# ML estimates for known or invented materials (not first-principles results)

* β-barium fluorozirconate, interstitial Ba, growth conditions giving the lowest defect formation energy: ML-r2SCAN with HSE06 band edges (remark: further charges may be stable) defect formation energy E^f for a mid-gap Fermi level 0.16 eV
* Ge (germanium) (Fd-3m, cubic), interstitial O, growth conditions giving the lowest defect formation energy: ML-r2SCAN with HSE06 band edges (remark: further charges may be stable) defect formation energy E^f for a mid-gap Fermi level 1.51 eV
* CsSc2SbO6 (R-3), Sb on Cs's site, in the growth that favours it most: ML-r2SCAN with HSE06 band edges (remark: further charges may be stable) defect formation energy E^f for a mid-gap Fermi level 2.23 eV
* Na3Li9Nd4Sb8 (P-3m1), Sb vacancy, in the growth that favours it most: ML-r2SCAN with HSE06 band edges (remark: further charges may be stable) defect formation energy E^f for a mid-gap Fermi level 0.92 eV
* titanium tin oxide (TiSnO3) (P21/m, monoclinic), F substituting for O, growth conditions giving the lowest defect formation energy: ML-r2SCAN+rVV10 with HSE06 band edges (remark: further charges may be stable) defect formation energy E^f for a mid-gap Fermi level 0.37 eV
* NiF2 (Fm-3m), V on Ni's site, in the growth that favours it most: ML-r2SCAN with HSE06 band edges (remark: further charges may be stable) defect formation energy E^f for a mid-gap Fermi level 0.98 eV
* Ca2Ga2GeO7 (P21, monoclinic), Cl substituting for O, growth conditions giving the lowest defect formation energy: ML-r2SCAN with HSE06 band edges (remark: further charges may be stable) defect formation energy E^f for a mid-gap Fermi level 0.87 eV
* Cs2LiGa3F12 (R-3m), Cs vacancy, in the growth that favours it most: ML-r2SCAN with HSE06 band edges (remark: further charges may be stable) defect formation energy E^f for a mid-gap Fermi level -0.20 eV
* lanthanum beryllium aluminum sulfide (La3BeAlS7) (P63, hexagonal), S vacancy defect, growth conditions giving the lowest defect formation energy: ML-r2SCAN with HSE06 band edges (remark: further charges may be stable) defect formation energy E^f for a mid-gap Fermi level 0.29 eV
* ZnGa2S4 (zinc gallium sulfide) (I-4, tetragonal), O substituting for S, growth conditions giving the lowest defect formation energy: ML-r2SCAN with HSE06 band edges (remark: further charges may be stable) defect formation energy E^f for a mid-gap Fermi level 0.77 eV
* copper magnesium gallium selenide (CuMg2GaSe4) (I-42m, tetragonal), Zn substituting for Cu, growth conditions giving the lowest defect formation energy: ML-r2SCAN with HSE06 band edges (remark: further charges may be stable) defect formation energy E^f for a mid-gap Fermi level 0.14 eV
* ordered ZnSe0.75S0.25 (R3m, rhombohedral), interstitial C: an ML model of the study of a defect (r2SCAN, against HSE06's band edges) (remark: further charges may be stable) defect formation energy at mid-gap under the most favorable growth conditions 5.05 eV
* BaTiO3 (barium titanium oxide) (C2221, orthorhombic), Ni substituting for Ti, growth conditions giving the lowest defect formation energy: ML-r2SCAN with HSE06 band edges (remark: further charges may be stable) defect formation energy E^f for a mid-gap Fermi level 0.10 eV
* SrSiAs2 (C2/c, monoclinic), Si vacancy defect, growth conditions giving the lowest defect formation energy: ML-r2SCAN+rVV10 with HSE06 band edges (remark: further charges may be stable) defect formation energy E^f for a mid-gap Fermi level 1.64 eV
* BaGeTeO6 (P-31c), interstitial Te, in the growth that favours it most: ML-r2SCAN with HSE06 band edges (remark: further charges may be stable) defect formation energy E^f for a mid-gap Fermi level 3.37 eV
* barium manganese sulfide (BaMn3S4) (P63/mcm, hexagonal), Ba vacancy defect, growth conditions giving the lowest defect formation energy: ML-r2SCAN with HSE06 band edges (remark: further charges may be stable) defect formation energy E^f for a mid-gap Fermi level -0.05 eV
* Cs2HfS4 (Pbca), Cl on S's site: an ML model of the study of a defect (r2SCAN+rVV10, against HSE06's band edges) (remark: further charges may be stable) defect formation energy at mid-gap under the most favorable growth conditions 1.07 eV
* CeP2S6 (P42/m, tetragonal), S antisite on the Ce site, growth conditions giving the lowest defect formation energy: ML-r2SCAN+rVV10 with HSE06 band edges (remark: further charges may be stable) defect formation energy E^f for a mid-gap Fermi level 1.43 eV
* half-Heusler TmPtSb, As substituting for Sb, growth conditions giving the lowest defect formation energy: ML-r2SCAN with HSE06 band edges (remark: further charges may be stable) defect formation energy E^f for a mid-gap Fermi level 0.38 eV
* corundum-type Mg4Nb2O9, interstitial Ga, growth conditions giving the lowest defect formation energy: ML-r2SCAN with HSE06 band edges (remark: further charges may be stable) defect formation energy E^f for a mid-gap Fermi level 0.13 eV
* La12Nb9V3S32O16 (R3), V vacancy, in the growth that favours it most: ML-r2SCAN with HSE06 band edges (remark: further charges may be stable) defect formation energy E^f for a mid-gap Fermi level 2.69 eV
* NaAlI4 (sodium aluminum iodide) (Pnma, orthorhombic), Se substituting for I: an ML model of the study of a defect (r2SCAN+rVV10, against HSE06's band edges) (remark: further charges may be stable) defect formation energy at mid-gap under the most favorable growth conditions 0.84 eV
* hafnium molybdenum oxide (Hf2MoO7) (P21/c, monoclinic), O vacancy defect, growth conditions giving the lowest defect formation energy: ML-r2SCAN with HSE06 band edges (remark: further charges may be stable) defect formation energy E^f for a mid-gap Fermi level 0.20 eV
* calcium zinc antimonide (CaZn2Sb2) (P-3m1, trigonal), Ho substituting for Ca, growth conditions giving the lowest defect formation energy: ML-r2SCAN+rVV10 with HSE06 band edges (remark: further charges may be stable) defect formation energy E^f for a mid-gap Fermi level 0.62 eV
* Ba3ScBi3 intermetallic (Cmce, orthorhombic), Mg substituting for Sc: an ML model of the study of a defect (r2SCAN+rVV10, against HSE06's band edges) (remark: further charges may be stable) defect formation energy at mid-gap under the most favorable growth conditions 0.27 eV
* K2NHS2O6 (dipotassium imidodisulfonate) (C2/c, monoclinic), La substituting for H, growth conditions giving the lowest defect formation energy: ML-r2SCAN with HSE06 band edges (remark: further charges may be stable) defect formation energy E^f for a mid-gap Fermi level 3.35 eV
* ordered Cd0.75Zn0.25Te (I-42m, tetragonal), interstitial Ni: an ML model of the study of a defect (r2SCAN+rVV10, against HSE06's band edges) (remark: further charges may be stable) defect formation energy at mid-gap under the most favorable growth conditions 1.70 eV
* HgS (mercuric sulfide) (R3m, rhombohedral), interstitial Hg, growth conditions giving the lowest defect formation energy: ML-r2SCAN with HSE06 band edges (remark: further charges may be stable) defect formation energy E^f for a mid-gap Fermi level 0.28 eV
* potassium cadmium chloride (K2CdCl4) (I41/a, tetragonal), Cl vacancy defect, growth conditions giving the lowest defect formation energy: ML-r2SCAN+rVV10 with HSE06 band edges (remark: further charges may be stable) defect formation energy E^f for a mid-gap Fermi level 0.38 eV
* YNbO4 (yttrium orthoniobate) (P2/c, monoclinic), interstitial H: an ML model of the study of a defect (r2SCAN, against HSE06's band edges) (remark: further charges may be stable) defect formation energy at mid-gap under the most favorable growth conditions 0.56 eV
* AlF3 (aluminum trifluoride) (R-3c, rhombohedral), Ti substituting for Al, growth conditions giving the lowest defect formation energy: ML-r2SCAN with HSE06 band edges (remark: further charges may be stable) defect formation energy E^f for a mid-gap Fermi level 0.45 eV
* Rb4Th2(P2Se6)3 (P-1), interstitial H, in the growth that favours it most: ML-r2SCAN+rVV10 with HSE06 band edges (remark: further charges may be stable) defect formation energy E^f for a mid-gap Fermi level 1.38 eV